Approximate values from a learned model for real and hypothetical materials (not simulated directly)

With ML-r²SCAN, we obtain for SrAl2ThO6 [R32] a mean electron effective mass of 1.3 electron masses.
With ML-r2SCAN+rVV10, we obtain for CuInSn2SiN4 [P2_1] a mean electron effective mass of 0.5 electron masses.